Machine-learning estimates for possibly hypothetical materials.

Calculations on CaPt10Cu18Zn3 in R3m with ML-DFT (r2SCAN) yield a shear modulus of 54 GPa.
Calculations on Ti6Zn2C in P-62m with ML-DFT (r2SCAN) yield a shear modulus of 69 GPa.